# Machine-learning estimates (not calculations)

* Sr-Tl-In compound Sr6Tl2In (Immm): ML-r2SCAN ΔEf -0.4 eV per atom
* Ca6SbAs3 (P21212): ML-r2SCAN+rVV10 estimated VBM–CBM gap 1.3 eV
* Nd2Lu3TlCuTe6 (P31m), (0001) slab: ML-r2SCAN+rVV10 work function φ 3.9 eV
* francium sodium magnesium hydride (Fr2NaMg2H7) (I4/mmm): ML-r2SCAN+rVV10 effective mass of holes 1.3 m_0
* LiMg2BiTe (I212121), at 300 K: ML-r2SCAN+rVV10 κ_lat without phonon-isotope scattering 4 W m-1 K-1
* ZnO–Al0.0625In0.9375N heterointerface, (0001) orientation, at the in-plane lattice constant of GaN: ML-HSE06 + spin-orbit coupling (remark: this method failed a lab check) band offset CBM(second layer) − CBM(first layer) -1.0 eV
* La2OS2 (Cmce), at 300 K: ML-r2SCAN+rVV10 κ_lat without phonon-isotope scattering 3.2 W m-1 K-1
* beryllium zinc selenide (Be2ZnSe3) (Fdd2): ML-r2SCAN ΔEf -0.9 eV per atom
* LiAgF2 (P63/mmc), (11-28) surface: ML-r2SCAN ionization energy 6.1 eV
* SrMg2Bi2(0001) covered by KF(100): ML-r2SCAN+rVV10 with HSE06 band edges band offset VBM(film) − VBM(substrate) -6.9 eV
* bcc cobalt metal, dilute-limit Al incorporation: ML-r2SCAN E_sol relative to the pure solute element -1.0 eV
* francium plutonium iron chloride (Fr3PuFeCl9) (Cmcm): ML-HSE06 ion-clamped dielectric constant 3.0
* ML GaTe/As(0001) interface: ML-r2SCAN+rVV10 unrelaxed interfacial cleavage energy 0.2 J m⁻²
* Na3Rh(VO4)2 (C2/c), (010) surface, from the bulk band edges: ML-r2SCAN ionization energy 5.2 eV
* hafnium magnesium chromium nitride (HfMg2CrN4) (Pmn21): ML-r2SCAN effective mass of holes 2.9 m_0
* amorphous Sb60Hf40 oxide: ML-r2SCAN+rVV10 (remark: a learned potential made the glass) modulus of elasticity 99 GPa